{"compound": "AlO(OH)", "space_group": "#29", "system": "(100)-oriented surface, from the bulk band edges", "method": "ML-r2SCAN", "ionization potential (IP) [eV]": 7.12}
{"compound": "bilayer of CaNiP₂Se₆", "method": "ML-r2SCAN+rVV10", "remark": "this method failed a lab check", "work of adhesion (Wad) [J/m²]": 0.251}
{"compound": "a-Al₀.₄₅Si₀.₄₆Ca₀.₀₉O₁.₂₈₉N₀.₂₆₄", "method": "ML-r2SCAN+rVV10", "remark": "a learned potential made the glass", "gravimetric density [g/cm³]": 2.81}
{"compound": "InSiS3", "space_group": "C2/m", "system": "Pd on S's site, in the growth that favours it most", "method": "ML-r2SCAN+rVV10 with HSE06 band edges", "remark": "further charges may be stable", "ΔHf (EF = E_VBM + Eg/2) [eV]": 1.38}
{"compound": "Sr₂IrNbO₆", "space_group": "#11", "method": "ML-r2SCAN", "static dielectric constant κ": 28.4}
{"compound": "amorphous Ge42As43Te15", "method": "ML-r2SCAN with HSE06's shift", "remark": "a learned potential made the glass; this method failed a lab check", "estimated Tauc gap [eV]": 0.40}
{"compound": "Mo₂SeS₃", "space_group": "#187", "system": "vacant S site (VS), at the defect's most favorable μ limit", "method": "ML-r2SCAN+rVV10 with HSE06 band edges", "remark": "further charges may be stable", "ΔHf (EF = E_VBM + Eg/2) [eV]": 1.81}
{"compound": "Pr₆Er₂Sc₂Zn₉", "space_group": "#186", "method": "ML-r2SCAN", "shear modulus [GPa]": 30.8}
{"compound": "amorphous Al53Si41Zr6 oxide", "method": "ML-r2SCAN with HSE06's shift", "remark": "a learned potential made the glass; this method failed a lab check", "estimated Tauc gap [eV]": 5.81}
{"compound": "AlZr₃N₅", "space_group": "#162", "system": "(2-1-12)-oriented surface", "method": "ML-r2SCAN", "ionization potential (IP) [eV]": 4.49}
{"compound": "film of TiB₂ on 4H-SiC (0001)", "method": "ML-r2SCAN", "interfacial energy [J/m²]": 1.49}
{"compound": "In0.9375Al0.0625As0.125P0.875/In0.6875Al0.3125As on InP(110)", "method": "ML-HSE06 + spin-orbit coupling", "remark": "this method failed a lab check", "conduction-band offset (In₀.₆₈₇₅Al₀.₃₁₂₅As minus In₀.₉₃₇₅Al₀.₀₆₂₅As₀.₁₂₅P₀.₈₇₅) [eV]": -0.01}
{"compound": "LaOs2 on H-terminated diamond(001)", "method": "ML-r2SCAN with HSE06 band edges", "remark": "this method failed a lab check", "φBn [eV]": 3.14}
{"compound": "Ir (100)/1L PdSe₂ contact", "method": "ML-r2SCAN+rVV10", "energy per unit area to separate the interface into unrelaxed slabs [J/m²]": 3.36}
{"compound": "amorphous Ge9Te91", "method": "ML-r2SCAN+rVV10", "remark": "a learned potential made the glass", "energy of formation [eV per atom]": 0.11}
{"compound": "Ca9Sn3N2", "space_group": "Imma", "system": "neutral N vacancy, N-rich", "method": "ML-r2SCAN", "E_form [eV]": 3.11}
{"compound": "monolayer SnS2 on Zn(10-10)", "method": "ML-r2SCAN+rVV10 with HSE06 band edges", "remark": "this method failed a lab check", "φBn [eV]": 0.18}
{"compound": "Cu3PSe2S2", "space_group": "Pmn21", "system": "Pd on Cu's site", "method": "an ML model of the study of a defect (r2SCAN, against HSE06's band edges)", "remark": "further charges may be stable", "defect formation enthalpy at mid-gap EF under the growth conditions most favourable to the defect [eV]": 1.28}
{"compound": "Fd-3m Ti2C(100) on R-3 BiI3(01-12)", "method": "ML-r2SCAN+rVV10 with HSE06 band edges", "remark": "this method failed a lab check", "φBn [eV]": 0.37}
{"compound": "SiPN₃", "space_group": "#163", "method": "ML-r2SCAN", "effective mass of electrons [m_0]": 0.75}
{"compound": "CaCdMg2S4", "space_group": "R-3m", "method": "ML-DD-RSH-CAM with spin-orbit coupling", "estimated bandgap [eV]": 3.89}
{"compound": "Ag₃BiS₃", "space_group": "#161", "system": "neutral vacant Ag site (VAg), in the silver-rich limit", "method": "ML-r2SCAN+rVV10", "E_form [eV]": 0.45}
{"compound": "a-Ge₀.₇Ta₀.₃O₁.₀₇₅N₀.₇₁₇", "method": "ML-r2SCAN", "remark": "a learned potential made the glass", "estimated Eg including tail states [eV]": 2.45}
{"compound": "Na₂ZrTiP₂O₁₀", "space_group": "#24", "method": "ML-r2SCAN", "incompressibility [GPa]": 109}
{"compound": "NaNpW₂O₈", "space_group": "#82", "system": "evaluated at temperature T = 300 K", "method": "ML-r2SCAN+rVV10", "κL (isotopically pure) [W m-1 K-1]": 2.41}
{"compound": "Ir", "space_group": "#229", "system": "isolated Al solute atom", "method": "ML-r2SCAN", "solution energy relative to the elemental solute [eV]": -1.78}
{"compound": "Mg₁₀Ni₅Sc₄O₂₁", "space_group": "#12", "method": "ML-r2SCAN+U+rVV10", "effective mass of a hole (m*h) [m_0]": 4.3}
{"compound": "Ti₀.₉Si₀.₁O₂/InAs stack", "method": "ML-r2SCAN with hybrid band edges", "remark": "a learned potential made the glass; this method failed a lab check", "conduction-band offset (Ti₀.₉Si₀.₁O₂ minus InAs) [eV]": 2.09}
{"compound": "SiO₂–crystalline PtZrC₂ interface", "method": "ML-r2SCAN", "remark": "a learned potential made the glass; this method failed a lab check", "metal gate effective work function [eV]": 4.18}
{"compound": "Sc₄O(PO₄)₂", "space_group": "#14", "method": "ML-r2SCAN", "remark": "without LO-TO splitting", "maximum zone-center phonon frequency (no LO-TO splitting) [1/cm]": 1075}
{"compound": "Al₀.₂₅Ga₀.₇₅Sb/InAs interface, pseudomorphic on GaSb(001)", "method": "ML-HSE06 + spin-orbit coupling", "remark": "this method failed a lab check", "conduction-band offset (InAs minus Al₀.₂₅Ga₀.₇₅Sb) [eV]": -1.10}
{"compound": "Sc6Zn2O10(O2)", "space_group": "Cm", "system": "(010) surface", "method": "ML-r2SCAN", "surface formation energy [J/m²]": 1.17}